Estimated by a model fitted to DFT

formula  case  functional  remark  result
2H-MoS2  1NN complex of Ti substituting for Mo with substitutional W on the Mo site  ML-estimated HSE06  shallow levels aren't counted  transition level above valence band (0/-1) 0.15 eV
Ge  Mn atom at an interstitial site, q = +2, diamond-cubic  ML-r2SCAN  -  energy barrier for diffusion (excluding formation) 0.5 eV